Surrogate-model predictions

Compound, Theory, Remark, Work of separation [J/m²]
R-3m NaYS2(0001) on P21/m PbTi3O7(001), surrogate r²SCAN+rVV10, -, 1.02
cubic C(110)/monoclinic PbTi3O7(100) stack, surrogate r²SCAN+rVV10, -, 0.73
hexagonal LiPd(0001)/tetragonal Zr2Si(101) stack, surrogate r²SCAN+rVV10, -, 3.49
I4/mcm Ta2Ni(110) on Im-3m V(100), surrogate r²SCAN+rVV10, -, 4.99
orthorhombic Zr2Se(110)/orthorhombic Sr2PdO3(001) stack, surrogate r²SCAN+rVV10, this method failed a lab check: work of separation, 2.12
anti-K2NiF4-type Ca4Bi2O(001)/monoclinic Ba3P14(010) stack, surrogate r²SCAN+rVV10, -, 0.37
Fm-3m Au(100) on Fd-3m ZrW2(110), surrogate r²SCAN+rVV10, -, 4.31
cubic TiNiSn(110)/cubic RuSe2(100) stack, surrogate r²SCAN+rVV10, -, 2.43